Machine-learning estimates, not calculations

R-3m PtCoO2(0001) on C2/m Nb6C5(11-1); estimated r2SCAN+rVV10; work of separation 5.33 J/m2
TiAl(110) (P4/mmm) covered by RuO2(110) (P4_2/mnm); estimated r2SCAN+rVV10; work of separation 4.97 J/m2